amorphous Zr0.87Al0.13O1.79N0.09 by ML-r2SCAN+rVV10 (remark: a learned potential made the glass) => Young's modulus E 143 GPa